ML-DFT-r2SCAN predicts that AuIn2Ni3Sb2 (I4mm, #107) has a longitudinal sound velocity of 3.95 km/s.

ML-r2SCAN+rVV10 gives Ge2Te3 (P-1) a longitudinal sound velocity of 2.19 km/s.

ML-DFT-r2SCAN predicts that O8Pb3Ru9S16 (P-3, #147) has a longitudinal sound velocity of 4.64 km/s.

ML-DFT-r2SCAN gives F4Pr2Se (P42/mnm, #136) a longitudinal sound velocity of 5.00 km/s.

ML-DFT-r2SCAN gives Ga2CO (P-4m2) a longitudinal sound velocity of 6.96 km/s.

ML-DFT-r2SCAN predicts that C2NbSb2Ti3 (P3m1, #156) has a longitudinal sound velocity of 5.94 km/s.

ML-DFT-r2SCAN predicts that KNa3Si8 (P6/mmm, #191) has a longitudinal sound velocity of 6.59 km/s.

ML-DFT-r2SCAN predicts that As9Co6Fe8Ir2La9 (R3, #146) has a longitudinal sound velocity of 4.41 km/s.

ML-DFT-r2SCAN gives CoLaPd (P-62m, #189) a longitudinal sound velocity of 3.87 km/s.

ML-DFT-r2SCAN predicts that AlCo3Pt6Rh33Se5 (P-4m2, #115) has a longitudinal sound velocity of 4.94 km/s.

ML-DFT-r2SCAN predicts that GdSbTi2 (P4/mmm, #123) has a longitudinal sound velocity of 4.51 km/s.

ML-DFT-r2SCAN gives Ge2Mo3Ti3 (Pmm2, #25) a longitudinal sound velocity of 6.12 km/s.

ML-DFT-r2SCAN predicts that ZrInAl2 (I4/mmm) has a longitudinal sound velocity of 5.93 km/s.

ML-DFT-r2SCAN predicts that GeInNbOs3Th9 (Pnma, #62) has a longitudinal sound velocity of 3.27 km/s.

ML-DFT-r2SCAN gives KN2NaO6 (P21/c, #14) a longitudinal sound velocity of 4.03 km/s.

ML-r2SCAN+U gives Ni2O8S3 (C2/c, #15) a longitudinal sound velocity of 5.07 km/s.